These calculated values have been blurred a little, so none is exact

A complex of substitutional magnesium on the hafnium site and substitutional aluminum on the hafnium site in monoclinic HfO₂ [P2₁/c] was studied in approximate HSE06 hybrid DFT (remark: the host may rearrange around Al_Hf–Mg_Hf(0); the host may rearrange around Al_Hf–Mg_Hf(-1)), where its (0/-) charge transition level above the VBM equals 0.79 eV.